Machine-learning estimates for possibly hypothetical materials (not calculations):

Calculations on gillardite (Cu$_3$NiO$_6$H$_6$Cl$_2$) with ML-r2SCAN+U yield a conduction-band effective mass of 16.2 m₀.
With ML-r²SCAN, we obtain for Ti$_3$La$_2$O$_9$ (I23, No. 197) a conduction-band effective mass of 1.02 m₀.
With ML-r²SCAN, we obtain for LaLuO$_2$S (P3m1, No. 156) a conduction-band effective mass of 0.90 m₀.
With ML-r2SCAN+U, we obtain for Ba2MnGe2O7 (P-421m) a conduction-band effective mass of 0.43 m₀.